Properties predicted by machine learning for possibly hypothetical materials.

MnPdMg (P63/mmc, #194)
functional: ML-r²SCAN
K0: 97 GPa

Ba3ZnGeMoO9 (P3m1, #156)
functional: ML-HSE06
remark: without LO-TO splitting
top zone-centre optical mode: 844 cm^-1

glassy Al2O3–La2O3–Ta2O5 (42 mol% Al2O3, 40 mol% La2O3, 18 mol% Ta2O5)
functional: ML-r2SCAN+rVV10
remark: a learned potential made the glass
elastic modulus (E): 97 GPa

Be3Co/amorphous SiO2 interface
functional: ML-r²SCAN
remark: a learned potential made the glass; this method failed a lab check
EWF: 3.83 eV